We used a machine-learned model to estimate what the named method would give for every value below; these are not calculations or measurements. Some random noise has been added.

Result for the copper(001)/polar orthorhombic hafnia-type hafnium oxide (110) interface after the addition of 12.3 atoms of nitrogen per square nanometre (remark: not checked against measurements), ML-predicted r2SCAN meta-GGA level, relaxed work of adhesion: about 0.0 J/m^2.
[ML-predicted r2SCAN meta-GGA] The separation energy per unit area (after relaxation, impurity kept on the side that minimizes the energy) for tantalum(110) deposited over oxygen at a coverage of 0.42 ML on titanium nitride (001) (remark: not checked against measurements) is 0.98 J/m^2.
According to ML-predicted HSE06 hybrid DFT, the binding energy of the complex (positive = bound) for neutral defects for C on S's site next to Cl on S's site in zinc-blende ZnS (F-43m) equals 3.5 eV.
The predicted Eb (positive means attraction) for neutral defects for Ag on Ge's site next to Nb on Ge's site in diamond-cubic Ge (Fd-3m), using ML-predicted HSE06 hybrid DFT, is about 1.2 eV.
Note on Cl on O's site next to interstitial Nb in bixbyite In2O3 (Ia-3): binding energy (positive if they attract) (between neutral defects) with ML-predicted HSE06 hybrid DFT is -1.1 eV.
The table lists the ML-predicted r2SCAN meta-GGA interface segregation energy (lowest-energy interface site minus semiconductor bulk site) for the molybdenum interstitial at the junction of Au3Zn (relaxed from COD 1510522) and silicon(111) (remark: an idealized interface) as about -1.2 eV.
We report the ML-predicted HSE06 hybrid DFT binding energy of the complex for neutral defects (isolated defects minus complex) for Ni on W's site next to interstitial O in 2H-WSe2 (P63/mmc) as 0.5 eV.
Property: relaxed adhesion energy (work per area to split the interface, minimized over which surface keeps the impurity); system: CuPd(110) in contact with PtCoO2(11-20) across an interface containing oxygen at 0.20 monolayer coverage (remark: this method has passed no lab check, and failed one on pairs that react); ML-predicted r²SCAN+rVV10 value: 2.4 J/m^2.
For the solute segregation energy (energy with the dopant at its preferred interface site less that with it in the semiconductor) of aluminum substituting for Si at the interface between diplatinum silicide and silicon(111) (remark: an idealized interface), ML-predicted r2SCAN meta-GGA yields -0.8 eV.
Property: binding energy of the complex (isolated defects minus complex) for neutral pair from neutral constituents; system: a defect pair of P substituting for Sb and N substituting for Sb in zinc-blende GaSb (F-43m); ML-predicted HSE06 hybrid DFT value: 0.4 eV.
Checked the ML-predicted r2SCAN meta-GGA segregation energy (negative when the best interface site is more stable than a site inside the semiconductor) for an interstitial zinc atom at the junction of lanthanum monosulfide and germanium(100) (remark: an idealized interface) and got about -1.8 eV.
The ML-predicted r2SCAN meta-GGA result for the minimum segregation energy (interface minus semiconductor interior, at the most favourable site) of the oxygen interstitial where Mo3Ge meets SiGe(110) (remark: an idealized interface) is -0.1 eV.
The ML-predicted HSE06 hybrid DFT value of the incremental interstitial binding energy for a complex of one vacancy and four Be on adjoining lattice sites in Ge after capturing an interstitial palladium atom (remark: all defects neutral) is 2.8 eV.
Going by ML-predicted HSE06 hybrid DFT, the binding energy (positive if they attract) (between neutral defects) for the Tiᵢ-Feᵢ complex in 2H-tungsten(IV) selenide (P6₃/mmc) should be 2.2 eV.
